| compound | symmetry | theory | shear modulus of elasticity [GPa] |
|---|---|---|---|
| Au$_4$Ir$_4$Sc$_3$ | P2$_1$/m, monoclinic | ML-r²SCAN | 61 |